Calculated results with some random noise added

wurtzite AlN, C_int in the +2 charge state by approximate r2SCAN → energy barrier for diffusion (excluding formation) (within the (0 0 1) plane) 1.62 eV